Estimated by a model fitted to DFT

surrogate r2SCAN+rVV10 predicts that WTe$_2$(001) grown on tetragonal MoO$_2$(100) has a work of interfacial separation of 0.3 J/m^2.
surrogate r2SCAN+rVV10 gives Mo$_5$Si$_3$(110) grown on Ba$_2$OTe(001) (remark: this method failed a lab check: work of separation) a work of interfacial separation of 0.8 J/m^2.
surrogate r2SCAN+rVV10 predicts that Fm-3m HfN(100) on Fd-3m Lu2Ti2O7(100) (remark: this method failed a lab check: work of separation) has a work of interfacial separation of 1.8 J/m^2.
surrogate r2SCAN+rVV10 predicts that NaBr(100) grown on Ca$_2$ZnN$_2$(001) has a work of interfacial separation of 0.4 J/m^2.
surrogate r2SCAN+rVV10 gives NiS(11$\bar{2}$0) grown on TiAl$_3$(112) a work of interfacial separation of 2.5 J/m^2.
surrogate r2SCAN+rVV10 gives TaIrTe$_4$(001) grown on Nb$_4$AlC$_3$(0001) a work of interfacial separation of 1.7 J/m^2.
surrogate r2SCAN+rVV10 predicts that Ta$_2$B(001) grown on Mo$_2$N(100) has a work of interfacial separation of 5.2 J/m^2.
surrogate r2SCAN+rVV10 gives tetragonal MoO$_2$(101) grown on ScAl$_3$C$_3$(0001) (remark: this method failed a lab check: work of separation) a work of interfacial separation of 2.2 J/m^2.
surrogate r2SCAN+rVV10 gives V$_3$Si(111) grown on Au(111) a work of interfacial separation of 3.5 J/m^2.
surrogate r2SCAN+rVV10 gives TiH$_2$(101) grown on BeO(0001)B (remark: this method failed a lab check: work of separation) a work of interfacial separation of 0.8 J/m^2.
surrogate r2SCAN+rVV10 predicts that Cmcm NbB(111) on I4/m Nb5Te4(110) has a work of interfacial separation of 2.1 J/m^2.
surrogate r2SCAN+rVV10 gives Sb(0001) grown on Bi$_2$O$_2$Se(101) (remark: this method failed a lab check: work of separation) a work of interfacial separation of 0.3 J/m^2.
surrogate r2SCAN+rVV10 predicts that Pa(110) grown on HfSe$_3$(101) (remark: this method failed a lab check: work of separation) has a work of interfacial separation of 2.9 J/m^2.
surrogate r2SCAN+rVV10 predicts that CoAl(110) on Al2O3(100) (β-gallia structure) (remark: this method failed a lab check: a work of adhesion's change between two substrates) has a work of separation (WoS) of 0.5 J/m^2.
surrogate r2SCAN+rVV10 gives Fm-3m Ir2P(110) on Pnma Ir2Si(100) a work of interfacial separation of 3.9 J/m^2.
surrogate r2SCAN+rVV10 gives Pt$_2$Ge(10$\bar{1}$1) grown on body-centered cubic W(111) a work of interfacial separation of 4.7 J/m^2.
surrogate r2SCAN+rVV10 gives F-43m GaSb(110) on I-42d CdSnP2(101) a work of interfacial separation of 0.8 J/m^2.
surrogate r2SCAN+rVV10 gives Sr$_2$Nb$_2$O$_7$(010) grown on Cu$_2$S(101) a work of interfacial separation of 0.5 J/m^2.
surrogate r2SCAN+rVV10 predicts that LaZn$_5$(0001) grown on RbCl(100) (remark: this method failed a lab check: work of separation) has a work of interfacial separation of 0.5 J/m^2.
surrogate r2SCAN+rVV10 predicts that Al(110) grown on CdSnAs$_2$(110) (remark: this method failed a lab check: work of separation) has a work of interfacial separation of 1 J/m^2.
surrogate r2SCAN+rVV10 gives Pnma LaRhO3(100) on Fm-3m LiBr(110) a work of interfacial separation of 1.4 J/m^2.
surrogate r2SCAN+rVV10 predicts that TiSi(110) grown on Ag(111) has a work of interfacial separation of 2 J/m^2.
surrogate r2SCAN+rVV10 predicts that I4/mmm TiGa3(112) on P63/mmc Lu(10-10) has a work of interfacial separation of 2.9 J/m^2.
surrogate r2SCAN+rVV10 predicts that Zr(0001) grown on K$_3$P(10$\bar{1}$0) (remark: this method failed a lab check: work of separation) has a work of interfacial separation of 0.8 J/m^2.
surrogate r2SCAN+rVV10 predicts that PtCoO$_2$(0001) grown on GaF$_3$(0001) (remark: this method failed a lab check: work of separation) has a work of interfacial separation of 2.4 J/m^2.
surrogate r2SCAN+rVV10 predicts that FeNi$_3$(100) grown on BaCu$_2$S$_2$(001) (remark: this method failed a lab check: work of separation) has a work of interfacial separation of 2.9 J/m^2.
surrogate r2SCAN+rVV10 gives TiAl$_3$(101) grown on Nb$_3$Sn(100) a work of interfacial separation of 3.5 J/m^2.
surrogate r2SCAN+rVV10 gives NbB$_2$(10$\bar{1}$1) grown on Ti(0001) a work of interfacial separation of 4.4 J/m^2.
surrogate r2SCAN+rVV10 gives TiAl(101) grown on BaNb$_4$O$_6$(001) a work of interfacial separation of 1.9 J/m^2.
surrogate r2SCAN+rVV10 predicts that Bi$_2$SiO$_5$(100) grown on t-ZrO$_2$(100) has a work of interfacial separation of 1.6 J/m^2.
surrogate r2SCAN+rVV10 predicts that Sn(100) grown on SrSn(001) has a work of interfacial separation of 1 J/m^2.
surrogate r2SCAN+rVV10 gives Sr$_2$NI(10$\bar{1}$4) grown on Sr$_2$PdO$_3$(001) a work of interfacial separation of 0.9 J/m^2.